crystal, space group, system, method, remark, result
C12H18O4, Cc, -, ML-hybrid DFT (HSE06), -, predicted bandgap 4.88 eV
"junction between β-AlxIn1−xGaO3 (x = 0.75) and β-(AlxGa1−x)2O3 (x = 0.625), strained to β-Al0.5In0.5GaO3 (−201)", -, -, an ML model of a dielectric-dependent hybrid + spin-orbit coupling, this method failed a lab check, conduction-band edge of β-Al1.25Ga0.75O3 above that of β-Al0.75In0.25GaO3 0.42 eV
RbNbSIBr3, C2, -, ML-hybrid DFT (HSE06), -, predicted bandgap 2.13 eV
P63/mmc MoS2(0001) on P4/nmm CuMnAs(100), -, -, ML-r2SCAN+rVV10, this method failed a lab check, work of separation (WoS) 0.63 J/m²
Ba3ZrO5, P4/mmm, -, ML-r2SCANh, without LO-TO splitting, highest optical phonon frequency at Γ 708 cm⁻¹
"junction between Si0.71875Ge0.21875Sn0.0625 and Si1−xGex (x = 0.4375), strained to Si0.75Ge0.25 (001)", -, -, ML-HSE06 + spin-orbit coupling, this method failed a lab check, valence-band edge of Si0.71875Ge0.21875Sn0.0625 above that of Si0.5625Ge0.4375 0.02 eV
GeTe, Fm-3m, (110) surface, ML-DFT (r2SCAN), -, ionization potential (IP) 4.58 eV
TiO2(112) (I41/amd)/CuGaS2(110) (I-42d) interface, -, -, ML-r2SCAN+rVV10 with HSE06 band edges, -, valence-band edge of TiO2 above that of CuGaS2 -2.71 eV
amorphous 41.7TiO2·19Al2O3·28.6SiO2·10.7SrO, -, -, ML-r2SCAN+rVV10, a learned potential made the glass, density 3.26 g/cm^3
YZn3N3, P63/mmc, silicon substituting for nitrogen, ML-r2SCAN with HSE06 band edges, further charges may be stable, (0/+) defect level above the top of the valence band 0.76 eV
lanthanum sulfofluoride(0001), P-6m2, -, ML-DFT (r2SCAN), -, surface energy 0.78 J/m²
Ba2MnO4, I4/mmm, -, "ML-r2SCAN+U, with PBEsol+U's ε∞", -, static ε_r 29.0